Estimated by a model fitted to DFT

compound & method & remark & result \\
\hline
D019 Ti₃Al(101̄0) grown on CrB-type TaB(010) & ML-r²SCAN+rVV10 & - & work of separation (WoS) 4.92 J m⁻² \\
Fm-3m Th(111) on I4/mcm CuAl2(101) & ML-r²SCAN+rVV10 & - & work of separation (WoS) 2.69 J m⁻² \\
monoclinic Zn₂V₂O₇(021) grown on rhombohedral RbIO₃(112̄0) & ML-r²SCAN+rVV10 & - & work of separation (WoS) 0.6 J m⁻² \\
R-3m RbNdSe2(10-14) on P63/mmc Na3P(10-10) & ML-r²SCAN+rVV10 & - & work of separation (WoS) 0.46 J m⁻² \\
GeO₂(0001) (quartz structure) with a Tl(0001) overlayer & ML-r²SCAN+rVV10 & this method failed a lab check: a work of adhesion's change between two substrates & interfacial cleavage energy 0.47 J m⁻² \\
cubic TiRu(110) grown on trigonal Te(101̄0) & ML-r²SCAN+rVV10 & this method failed a lab check: work of separation & work of separation (WoS) 2.64 J m⁻² \\
cubic Ba₃SnO(100) grown on tetragonal CdSiAs₂(101) & ML-r²SCAN+rVV10 & this method failed a lab check: work of separation & work of separation (WoS) 1.28 J m⁻² \\
cubic GaSb(100) grown on L-Mg₂NF(001) & ML-r²SCAN+rVV10 & - & work of separation (WoS) 1.24 J m⁻² \\
CuAu-type NbIr(100) grown on rutile-type IrO₂(100) & ML-r²SCAN+rVV10 & - & work of separation (WoS) 5.3 J m⁻² \\
CsCl-type YbPd(110) grown on C-type Lu₂Si₂O₇(110) & ML-r²SCAN+rVV10 & this method failed a lab check: work of separation & work of separation (WoS) 1.26 J m⁻² \\
tetragonal CoPt(100) grown on orthorhombic LaRh(111) & ML-r²SCAN+rVV10 & - & work of separation (WoS) 3.47 J m⁻² \\
trigonal Ni₂In₃(101̄0) grown on monoclinic Ta₂Te₃(201̄) & ML-r²SCAN+rVV10 & - & work of separation (WoS) 1 J m⁻² \\
Fd-3m LiGa(110) on C2/c Nb2O5(100) & ML-r²SCAN+rVV10 & this method failed a lab check: work of separation & work of separation (WoS) 1.37 J m⁻² \\
MAX-phase V₂GaC(0001) grown on hexagonal CuS(0001) & ML-r²SCAN+rVV10 & - & work of separation (WoS) 4.85 J m⁻² \\
Fm-3m Co2FeAl(110) on Pnma SrSnO3(001) & ML-r²SCAN+rVV10 & this method failed a lab check: work of separation & work of separation (WoS) 2.24 J m⁻² \\
orthorhombic LaRh(111) grown on cubic SrF₂(110) & ML-r²SCAN+rVV10 & this method failed a lab check: work of separation & work of separation (WoS) 0.81 J m⁻² \\